{"formula": "tetragonal silver zinc indium oxide (AgZn2InO4)", "sg": "I-42m", "xc": "ML-r2SCAN meta-GGA", "bulk modulus B_0 [GPa]": 120}